Compound; Method; Remark; Work of separation [J/m²]
double-layer TiTe; ML-r²SCAN+rVV10; this method failed a lab check; 0.397